## a-PSe<sub>4</sub>
ML-r2SCAN+rVV10 results
remark: a learned potential made the glass
density: 3.90 g/cm³

## a-Sn<sub>19.7</sub>W<sub>7</sub>Ga<sub>5.1</sub>O<sub>68.2</sub>
ML-r2SCAN+rVV10 results
remark: a learned potential made the glass
density: 6.38 g/cm³

## a-Si<sub>19.1</sub>B<sub>10.6</sub>Zr<sub>3.9</sub>La<sub>1.8</sub>O<sub>64.6</sub>
ML-r2SCAN+rVV10 results
remark: a learned potential made the glass
density: 2.69 g/cm³

## amorphous Ti37Al29B21Sr13 oxide
ML-r2SCAN+rVV10 results
remark: a learned potential made the glass
density: 3.39 g/cm³